ML-r2SCAN predicts that amorphous Si90Ti10 oxynitride with 23% N (remark: a learned potential made the glass) has a formation energy per atom (ΔEf) of -2.4 eV per atom.

ML-r2SCAN predicts that a-Mg₀.₆₆Si₀.₂₇Y₀.₀₇O₁.₃₁ (remark: a learned potential made the glass) has a formation energy per atom (ΔEf) of -3.0 eV per atom.

ML-r2SCAN predicts that non-crystalline 95.3SiO$_{2}$–3.7Ta$_{2}$O$_{5}$–1Sc$_{2}$O$_{3}$ (mol%) (remark: a learned potential made the glass) has a formation energy per atom (ΔEf) of -2.9 eV per atom.

ML-r2SCAN+D3 predicts that a-Te₀.₇₂Ge₀.₁₃Si₀.₁Ga₀.₀₅ (remark: a learned potential made the glass) has a formation energy per atom (ΔEf) of 0.0 eV per atom.